Machine-learning estimates, not calculations

Compound, Space group, Case, Theory, Remark, Result
gallium nitride (GaN), -, (Ta(Ga) + Fᵢ) complex, ML-estimated HSE06, -, "pairing energy (neutral pair from neutral constituents, isolated defects minus complex) 3.3 eV"
tetragonal strontium titanate, -, (Mn(Sr) + Niᵢ) complex, ML-HSE06, shallow levels aren't counted, (2+/3+) level's depth below the conduction band minimum 2.29 eV
alpha-alumina, -, (As(Al) + F(O)) complex, ML-estimated HSE06, -, "pairing energy (neutral pair from neutral constituents, isolated defects minus complex) 3.09 eV"
alpha-quartz silica, #154, (Fe(Si) + P(O)) complex, surrogate HSE06, -, "pairing energy (Fe(Si)¹⁻ + P(O)⁰ -> (Fe(Si)-P(O))¹⁻, isolated defects minus complex) 1.04 eV"
m-hafnium oxide, -, (As(Hf) + C(Hf)) complex, surrogate HSE06, shallow levels aren't counted, (2+/3+) level relative to the valence band maximum 0.33 eV
3C-silicon carbide, -, (Ag(Si) + Zn(C)) complex, ML-predicted HSE06, -, "pairing energy (Ag(Si)⁰ + Zn(C)¹⁺ -> (Ag(Si)-Zn(C))¹⁺, isolated defects minus complex) 2.24 eV"
α-beryllium oxide, -, (Li(Be) + Nb(Be)) complex, surrogate HSE06, -, "pairing energy (Li(Be)¹⁻ + Nb(Be)¹⁺ -> (Li(Be)-Nb(Be))⁰, isolated defects minus complex) 0.79 eV"
diamond cubic Si, Fd-3m, vacancy of Si next to interstitial Na, ML-predicted HSE06, -, "pairing energy (v(Si)⁰ + Naᵢ¹⁺ -> (v(Si)-Naᵢ)¹⁺, isolated defects minus complex) 0.53 eV"